Estimated by a model fitted to DFT

We ran estimated r2SCAN+rVV10 on P63/mcm Y5Ge3(0001) on R-3m GaGeTe(0001) (remark: this method failed a lab check: work of separation) and found that its work of separation is 0.99 J/m².
When a film of MgB<sub>2</sub>(0001) [P6/mmm] on MgF<sub>2</sub>(101) [P4<sub>2</sub>/mnm] is calculated with estimated r2SCAN+rVV10 (remark: this method failed a lab check: work of separation), the work of separation is 0.74 J/m².
We ran estimated r2SCAN+rVV10 on a film of CaF<sub>2</sub>(110) [Fm-3m] on PdS(101) [P4<sub>2</sub>/m] and found that its work of separation is 0.56 J/m².
When Pnma NiSi(001) on R-3m PtCoO2(11-20) is calculated with estimated r2SCAN+rVV10, the work of separation is 3.06 J/m².
We ran estimated r2SCAN+rVV10 on a film of Ta<sub>3</sub>AlC<sub>2</sub>(0001) [P6<sub>3</sub>/mmc] on YTaO<sub>4</sub>(010) [P2/c] (remark: this method failed a lab check: work of separation) and found that its work of separation is 1.68 J/m².
When Ce(111) on a B<sub>2</sub>O<sub>3</sub>(01−11) substrate is calculated with estimated r2SCAN+rVV10 (remark: this method failed a lab check: a work of adhesion's change between two substrates), the work of separation is 0.97 J/m².
We ran estimated r2SCAN+rVV10 on a film of LuRh<sub>2</sub>(110) [Fd-3m] on V<sub>2</sub>C(110) [Pbcn] and found that its work of separation is 5.59 J/m².
We ran estimated r2SCAN+rVV10 on a film of Ba<sub>2</sub>PbO<sub>4</sub>(110) [I4/mmm] on TiO<sub>2</sub>(110) [P4<sub>2</sub>/mnm] and found that its work of separation is 1.62 J/m².
We ran estimated r2SCAN+rVV10 on Imma BaAg2(011) on P63/mmc WSe2(0001) (remark: this method failed a lab check: work of separation) and found that its work of separation is 0.73 J/m².
We ran estimated r2SCAN+rVV10 on Pb(001) on LaAlO3(10−10) (rhombohedral perovskite structure) (remark: this method failed a lab check: a work of adhesion's change between two substrates) and found that its work of separation is 0.49 J/m².
We ran estimated r2SCAN+rVV10 on a film of Pb(110) [Fm-3m] on Re(0001) [P6<sub>3</sub>/mmc] and found that its work of separation is 2.13 J/m².
When Al(001) on a Sn-terminated Ti<sub>2</sub>SnC(0001) substrate is calculated with estimated r2SCAN+rVV10 (remark: this method has passed no lab check, and failed one on pairs that react), the work of separation is 1.81 J/m².
We ran estimated r2SCAN+rVV10 on a film of Mo(100) [Im-3m] on PdS(101) [P4<sub>2</sub>/m] (remark: this method failed a lab check: work of separation) and found that its work of separation is 3.93 J/m².
We ran estimated r2SCAN+rVV10 on a film of CaMg<sub>2</sub>As<sub>2</sub>(10-11) [P-3m1] on AgTcO<sub>4</sub>(101) [I4<sub>1</sub>/a] and found that its work of separation is 1.09 J/m².
We ran estimated r2SCAN+rVV10 on R-3m Bi(01-12) on Fm-3m Li3Sb(110) (remark: this method failed a lab check: work of separation) and found that its work of separation is 0.65 J/m².
We ran estimated r2SCAN+rVV10 on I4/mmm In(110) on P2/c YTaO4(11-1) (remark: this method failed a lab check: work of separation) and found that its work of separation is 0.41 J/m².
We ran estimated r2SCAN+rVV10 on R-3m TlSbTe2(0001) on C2/m Zn2V2O7(110) and found that its work of separation is 0.3 J/m².
When a film of Mo<sub>2</sub>N(001) [I4<sub>1</sub>/amd] on Y<sub>2</sub>C(10-14) [R-3m] is calculated with estimated r2SCAN+rVV10, the work of separation is 2.43 J/m².
We ran estimated r2SCAN+rVV10 on a film of Cu(100) [Fm-3m] on La<sub>3</sub>TaO<sub>7</sub>(100) [Cmcm] (remark: this method failed a lab check: work of separation) and found that its work of separation is 0.81 J/m².
When a film of Ti<sub>5</sub>Si<sub>3</sub>(10-10) [P6<sub>3</sub>/mcm] on AlN(10-10) [P6<sub>3</sub>mc] is calculated with estimated r2SCAN+rVV10 (remark: this method failed a lab check: work of separation), the work of separation is 2.74 J/m².
When a film of ScPt(110) [Pm-3m] on TaIr<sub>3</sub>(100) [Pm-3m] is calculated with estimated r2SCAN+rVV10, the work of separation is 4.21 J/m².
We ran estimated r2SCAN+rVV10 on a film of NbAs(103) [I4<sub>1</sub>md] on ZrH<sub>2</sub>(112) [I4/mmm] and found that its work of separation is 2.29 J/m².
When a film of MgV<sub>2</sub>O<sub>6</sub>(001) [C2/m] on CsF(100) [Fm-3m] is calculated with estimated r2SCAN+rVV10, the work of separation is 0.23 J/m².
We ran estimated r2SCAN+rVV10 on a film of WB<sub>2</sub>(0001) [P6<sub>3</sub>/mmc] on Mg(10-11) [P6<sub>3</sub>/mmc] and found that its work of separation is 3.08 J/m².
We ran estimated r2SCAN+rVV10 on P-31m Ta2N(10-10) on Pm-3m PrMg(110) and found that its work of separation is 2.74 J/m².
We ran estimated r2SCAN+rVV10 on a film of Ta<sub>5</sub>B<sub>6</sub>(010) [Cmmm] on YbPd(110) [Pm-3m] and found that its work of separation is 3.71 J/m².
When a film of GaSb(100) [F-43m] on Mg<sub>2</sub>NF(001) [I4<sub>1</sub>/amd] is calculated with estimated r2SCAN+rVV10, the work of separation is 1.24 J/m².
We ran estimated r2SCAN+rVV10 on V(110) on a SrMoO<sub>4</sub>(001) substrate (remark: this method failed a lab check: a work of adhesion's change between two substrates) and found that its work of separation is 2.7 J/m².
When a film of ZnO(10-10) [P6<sub>3</sub>mc] on MnTe(10-12) [P6<sub>3</sub>/mmc] is calculated with estimated r2SCAN+rVV10, the work of separation is 1.01 J/m².
When a film of Cu(100) [Fm-3m] on YB<sub>12</sub>(100) [Fm-3m] is calculated with estimated r2SCAN+rVV10, the work of separation is 3.04 J/m².
We ran estimated r2SCAN+rVV10 on a film of MoN(10-10) [P6<sub>3</sub>mc] on LiCl(100) [Fm-3m] (remark: this method failed a lab check: work of separation) and found that its work of separation is 0.71 J/m².
When a film of Cr<sub>5</sub>B<sub>3</sub>(101) [I4/mcm] on Ba<sub>3</sub>SnO(100) [Pm-3m] is calculated with estimated r2SCAN+rVV10, the work of separation is 2.32 J/m².